At the ML-hybrid DFT (HSE06) level, the trigonal Rb$_3$NaAs$_2$O$_6$F$_2$ (11-20) surface [P-3m1, trigonal] (from the bulk band edges) shows a VBM depth below vacuum of 7.69 eV. According to ML-r2SCAN with HSE06's shift, a-Se$_{45}$Te$_{32}$Ge$_{23}$ (remark: a learned potential made the glass; this method failed a lab check) has a predicted Tauc optical gap of 1.10 eV. At the ML-r2SCAN+rVV10 level, a-Te$_{48}$S$_{33}$Si$_{19}$ (remark: a learned potential made the glass) shows a density (d) of 3.94 g/cc. According to ML-r2SCAN+rVV10, trigonal SiO$_2$(10-10) deposited on rhombohedral NaScO$_2$(0001) (remark: this method failed a lab check) has a work of separation W$_{sep}$ of 1.51 J m⁻². According to ML-DFT (r2SCAN), the monoclinic Sr$_4$PdPt$_2$ (001) surface [Cm, monoclinic] has a surface energy of 0.52 J m⁻². At the ML-r2SCAN+rVV10 with HSE06 band edges level, fcc Cu(111) on rhombohedral B$_6$P(0001) (remark: this method failed a lab check) shows an E$_c$ − E$_F$ at the interface of 1.49 eV. According to ML-DFT (r2SCAN), Pb3Y on amorphous ZrO2 with 4.5 O/nm² between them (remark: a learned potential made the glass; this method failed a lab check) has a Φ$_m$,eff of 4.04 eV. According to ML-hybrid DFT (HSE06), rhombohedral Sr$_3$ZnO$_4$ [R-3c, rhombohedral] has an electronic dielectric constant of 3.50. According to ML-r2SCAN+rVV10, the As_Pd + Pd_As antisite pair in orthorhombic Pd$_3$AsP$_3$Se$_2$ [Pbcn, orthorhombic] (charge: 0) has a swap energy ΔE$_{swap}$ for two nearby atoms of 1.97 eV. At the ML-r2SCAN+U level, cubic FrCoF$_3$ [Pm-3m, cubic] (remark: without LO-TO splitting) shows an ω$_{max}$(Γ) of 356 cm⁻¹. At the ML-r2SCAN+rVV10 level, cubic YPt$_3$(111) deposited on hexagonal WC(10-10), lattice match 3 (remark: this method failed a lab check) shows a work of separation W$_{sep}$ of 4.18 J m⁻². At the ML-hybrid DFT (HSE06) level, tetragonal RbTlS [P4/nmm, tetragonal] shows an electronic dielectric constant of 5.14.